Surrogate-model predictions

Q: What does ML-r²SCAN+rVV10 give for the Mg(0001)/ZrAl3(101) interface?
A: The work of separation W_sep is 1.79 J/m².

Q: What does ML-r²SCAN+rVV10 give for the MgCu2(110)/ZrN(100) interface?
A: The work of separation W_sep is 2.2 J/m².

Q: What does ML-r²SCAN+rVV10 give for the AlTi4N3(0001)/MgH2(101) interface (remark: this method failed a lab check: work of separation)?
A: The work of separation W_sep is 2.56 J/m².

Task: estimate the ML-r²SCAN+rVV10 result for the Pd(111)/LaZn(111) interface.
Answer: work of separation W_sep 3.79 J/m²

Task: estimate the ML-r²SCAN+rVV10 result for the ThSe(100)/LaYO3(100) interface (remark: this method failed a lab check: work of separation).
Answer: work of separation W_sep 1.1 J/m²

Task: estimate the ML-r²SCAN+rVV10 result for the MnSb(10-10)/GeSe(100) interface (remark: this method failed a lab check: work of separation).
Answer: work of separation W_sep 0.38 J/m²

Q: What does ML-r²SCAN+rVV10 give for the CrB(111)/MgGeP2(110) interface (remark: this method failed a lab check: work of separation)?
A: The work of separation W_sep is 2.06 J/m².

Q: What does ML-r²SCAN+rVV10 give for the Rh(111)/TlAgTe(001) interface (remark: this method failed a lab check: work of separation)?
A: The work of separation W_sep is 2.08 J/m².

Task: estimate the ML-r²SCAN+rVV10 result for Al3Sc(111) on PbO(001) (litharge structure) (remark: this method failed a lab check: a work of adhesion's change between two substrates).
Answer: work of separation W_sep 0.52 J/m²

Q: What does ML-r²SCAN+rVV10 give for Im-3m W(110) on Im-3m Ta(111)?
A: The work of separation W_sep is 5.31 J/m².

Q: What does ML-r²SCAN+rVV10 give for the Fe3O4(100)/Co3O4(100) interface (remark: this method failed a lab check: work of separation)?
A: The work of separation W_sep is 3.29 J/m².

Task: estimate the ML-r²SCAN+rVV10 result for the HfMo2(111)/Mo(110) interface.
Answer: work of separation W_sep 5.82 J/m²

Q: What does ML-r²SCAN+rVV10 give for P6/mmm VB2(10-12) on P4/nmm NdSF(001) (remark: this method failed a lab check: work of separation)?
A: The work of separation W_sep is 1.81 J/m².

Task: estimate the ML-r²SCAN+rVV10 result for Fd-3m NdMg2(110) on Fm-3m Cs2PbCl6(110) (remark: this method failed a lab check: work of separation).
Answer: work of separation W_sep 2.18 J/m²

Q: What does ML-r²SCAN+rVV10 give for P21/c Pd7Se2(001) on Im-3m Nb(110)?
A: The work of separation W_sep is 4 J/m².

Task: estimate the ML-r²SCAN+rVV10 result for the GaP(100)/CuBSe2(101) interface.
Answer: work of separation W_sep 1.25 J/m²

Q: What does ML-r²SCAN+rVV10 give for the FeAl3Si2(001)/PdAs2(100) interface?
A: The work of separation W_sep is 2.43 J/m².

Task: estimate the ML-r²SCAN+rVV10 result for AgMg(110)/M′-fergusonite-type YTaO4(010) (remark: this method failed a lab check: a work of adhesion's change between two substrates).
Answer: work of separation W_sep 0.75 J/m²

Task: estimate the ML-r²SCAN+rVV10 result for the Si(100)/BaAgP(10-10) interface.
Answer: work of separation W_sep 1.41 J/m²

Task: estimate the ML-r²SCAN+rVV10 result for the CuCl(110)/BaF2(110) interface.
Answer: work of separation W_sep 0.2 J/m²

Q: What does ML-r²SCAN+rVV10 give for Fm-3m NdTe(100) on P63/mmc Mg(10-10)?
A: The work of separation W_sep is 0.91 J/m².

Task: estimate the ML-r²SCAN+rVV10 result for the Ta2C(0001)/Fe(110) interface.
Answer: work of separation W_sep 5.19 J/m²

Q: What does ML-r²SCAN+rVV10 give for the TiAl(001)/Si2N2O(100) interface (remark: this method failed a lab check: work of separation)?
A: The work of separation W_sep is 3.84 J/m².

Task: estimate the ML-r²SCAN+rVV10 result for I4/mcm W2B(001) on P63/mmc Tc(0001).
Answer: work of separation W_sep 5.87 J/m²

Q: What does ML-r²SCAN+rVV10 give for P63/mmc Ti2AlC(0001) on R-3m RbDyO2(10-11) (remark: this method failed a lab check: work of separation)?
A: The work of separation W_sep is 1.66 J/m².

Task: estimate the ML-r²SCAN+rVV10 result for the Ti3SiC2(0001)/NbAs2(001) interface.
Answer: work of separation W_sep 3.99 J/m²

Q: What does ML-r²SCAN+rVV10 give for Rh(111)/orthorhombic perovskite-type LaGaO3(100) (remark: this method failed a lab check: a work of adhesion's change between two substrates)?
A: The work of separation W_sep is 1.61 J/m².

Task: estimate the ML-r²SCAN+rVV10 result for the TiB2(10-12)/Ba2ZrO4(001) interface (remark: this method failed a lab check: work of separation).
Answer: work of separation W_sep 1.31 J/m²

Q: What does ML-r²SCAN+rVV10 give for Cr(110)/wurtzite-type BeO(10−10) (remark: this method failed a lab check: a work of adhesion's change between two substrates)?
A: The work of separation W_sep is 1.4 J/m².

Task: estimate the ML-r²SCAN+rVV10 result for Y(0001)/ZrO2(210) (polar orthorhombic hafnia type) (remark: this method failed a lab check: a work of adhesion's change between two substrates).
Answer: work of separation W_sep 2.29 J/m²

Task: estimate the ML-r²SCAN+rVV10 result for Ca(001)/rutile-type MgF2(101) (remark: this method failed a lab check: a work of adhesion's change between two substrates).
Answer: work of separation W_sep 0.64 J/m²

Q: What does ML-r²SCAN+rVV10 give for the BeS(111)B/InN(0001)A interface?
A: The work of separation W_sep is 3.35 J/m².